Surrogate-model predictions

[surrogate HSE06] baddeleyite-type HfO2, pair made of scandium substituting for hafnium and interstitial nickel (remark: shallow levels aren't counted): transition level ε(1+/0) measured from the VBM = 2.53 eV